Estimates, from a fitted model

For each compound: ML-estimated characteristic Debye temperature [K]; ML-estimated thermal conductivity [W/(cm K)]
CaBi2Co2, 175 0.106
NiZn3S6Rh, 310 0.0199
Ca₃B₂Co₇, 374 0.061
CaFe₂Se₂S, 243 0.0183
PrSr₂Mg₆Ge, 276 0.0342
GaCu₃N, 323 0.153
Fe₂.₆₄Ge₀.₆Si₀.₄Te₂, 220 0.0322
KTl₉Fe₃Cl₁₆, 146 0.00490
Rh₀.₄₀₂Mo₀.₂₆₈Se₂, 207 0.0185
LaRu₂RhSi₃, 388 0.113
Ti₅Ru₀.₂Sb₂.₈ (I4/mcm, no. 140), 306 0.0323
KCo2P2, 342 0.190
ErPSe, 304 0.0234
Rb₂V₅O₁₃, 341 0.0167
Bi₂Te₀.₀₉Se₂.₉₁, 177 0.0096
HoTaV, 180 0.101
Mn₃Ge₇ (Cmcm, no. 63), 383 0.100
Hf₃BTe₃, 219 0.0384
RbSi₀.₉₉Pb₀.₀₁, 174 0.0084
Ga₂TeRh (Fm-3m, no. 225), 231 0.097
NbHf, 164 0.183
LuAgC, 294 0.0448
BaO₆ (P6₃/mmc, no. 194), 221 0.0106
Pr0.98Sb0.405In0.405Te1.21, 186 0.0085
MoAs₄S₁₂, 202 0.0189
CeRhIn₄.₇₆Sn₀.₂₄, 226 0.287
CaHfGe2Se7, 207 0.0065
Ti₂Cu₂.₉₅Ag₀.₀₅, 377 0.216
In₂CdFeAl₂S₈, 275 0.0126
Mg2Os, 310 0.201
PdIr₂S₄, 277 0.094
Cr₀.₃Er₀.₇, 195 0.0169